A fitted model's guesses for possibly hypothetical materials (not simulated directly)

We ran ML-DFT-r2SCAN on orthorhombic Ba-Cu-Ga compound BaCu5Ga7 (Imm2, orthorhombic) and found that its DOS at E_F is 0.260 per eV per atom.
We ran ML-DFT-r2SCAN on monoclinic Zr-Cu-Zn compound Zr3Cu4Zn2 (C2/m, monoclinic) and found that its logarithmic volume derivative of the magnetic moment is 2.17.